Machine-learning estimates, not calculations

Formula; Space group; Case; Method; Result
alpha-GaN; -; S at a site normally held by N as a nearest neighbour of one Ni atom in an interstitial position; ML-predicted HSE06; binding energy (positive if they attract) (S_N(+1) + Ni_i(+2) → S_N–Ni_i(+3)) -1.23 eV
rutile SnO2; -; Si substituting for Sn adjacent to a single In atom replacing Sn; ML-HSE06; binding energy for In_Sn(0) + Si_Sn(0) → In_Sn–Si_Sn(0) 0.72 eV
cubic Sc2O3; -; interstitial Li atom in the first coordination shell of Ga occupying one Sc site; ML-HSE06; binding energy with the Fermi level at the conduction band's bottom 0.75 eV
alpha-quartz SiO2; -; F on the O sublattice as a nearest neighbour of an extra C atom between lattice sites; estimated HSE06; binding energy (positive if they attract) (F_O(0) + C_i(0) → F_O–C_i(0)) 3.51 eV
monoclinic HfO2; P21/c; N_O-Si_O pair; ML-estimated HSE06; binding energy of the -1 complex 1.04 eV
c-Si; -; Al_Si-V_Si pair; ML-predicted HSE06; binding energy (positive if they attract) (Al_Si(-1) + v_Si(-1) → Al_Si–v_Si(-2)) 0.83 eV
alpha-Al2O3; -; B on Al's site next to Si on Al's site; estimated HSE06; reaction energy gain for B_Al(0) + Si_Al(+1) → B_Al–Si_Al(+1) 0.32 eV
bixbyite In2O3; -; As on In's site next to F on O's site; estimated HSE06; binding energy (positive if they attract) (between neutral defects) 0.53 eV
ZnTe; F-43m; nearest-neighbor pair of Ti substituting for Zn and a C_Te substitution; surrogate HSE06; complex binding energy for total charge 0 1.56 eV
zinc-blende GaSb; -; Al_Ga substitutional defect with Ca on the Ga sublattice as its nearest neighbour; surrogate HSE06; fixed-charge binding energy (q = -1) 0 eV
diamond; -; Be atom at an interstitial site beside P in place of one C atom; estimated HSE06; binding energy at E_F = the valence band's top -1.29 eV
zinc-blende BAs; -; Lu at a site normally held by B and the Mn interstitial on neighbouring sites; surrogate HSE06; E_B (neutral) 0.26 eV
wurtzite ZnO; -; lithium substituting for zinc complexed with interstitial vanadium; estimated HSE06; association energy (positive if bound) for Li_Zn[-1] + vanadium_i[+3] ⇌ (Li_Zn-vanadium_i)[+2] 2.31 eV
wurtzite AlN; P63mc; substitutional Se on the N site paired with Hf substituting for Al at nearest-neighbour distance; ML-HSE06; E_B (neutral) 1.25 eV
rhombohedral LaAlO3; -; Ge substituting for Al paired with Mg at a La site; surrogate HSE06; fixed-charge binding energy (q = +1) 0.08 eV
zircon (ZrSiO4); -; Ca on Si's site next to interstitial F; ML-HSE06; reaction energy gain for Ca_Si(+1) + F_i(+1) → Ca_Si–F_i(+2) 1.34 eV